Machine-learning estimates, not calculations

- rock-salt MgO, O interstitial beside As at a Mg site: estimated HSE06 fixed-charge binding energy (q = +2) 0.49 eV
- wurtzite GaN, nearest-neighbor pair of substitutional Mn on the Ga sublattice and substitutional Ge on the Ga sublattice: ML-predicted HSE06 (remark: shallow levels aren't counted) energy of the +1/0 transition above the valence band top 1.17 eV
- monoclinic HfO2 (P21/c), N_O-Sc_Hf pair: surrogate HSE06 binding energy (attraction positive) for N_O(+3) + Sc_Hf(-1) → N_O–Sc_Hf(+2) 1.29 eV
- zinc-blende InP, nearest-neighbor pair of substitutional rhenium on the indium sublattice and boron substituting for indium: estimated HSE06 (remark: shallow levels aren't counted) +1/0 charge-state transition energy above the VBM 1.08 eV
- 4H-SiC, Ti replacing a C atom beside a P atom occupying a C site: surrogate HSE06 defect-pair binding energy for P_C(+1) + Ti_C(+1) → P_C–Ti_C(+2) -0.2 eV
- diamond cubic Si (Fd-3m), Pd_Si-N_i complex: ML-estimated HSE06 energy released by the reaction Pd_Si(0) + N_i(+1) → Pd_Si–N_i(+1) 1.28 eV
- wurtzite AlN, nearest-neighbour configuration of interstitial Fe and Sn occupying one Al site: estimated HSE06 (remark: shallow levels aren't counted) +1/0 level relative to the VBM 4.26 eV
- Ge (Fd-3m), interstitial Hf diffusion, diamond-cubic, charge +4: surrogate r2SCAN long-range migration barrier 1.43 eV
- α-quartz SiO2, Te_O substitutional defect with Ga occupying one O site as its nearest neighbour: ML-predicted HSE06 fixed-charge binding energy for Ga_O(-1) + Te_O(0) → Ga_O–Te_O(-1) 1.03 eV
- beta-Si3N4 (P63/m), single N vacancy with Sb occupying one Si site as its nearest neighbour: ML-predicted HSE06 binding energy associated with Sb_Si(-1) + v_N(-1) → Sb_Si–v_N(-2) 2.6 eV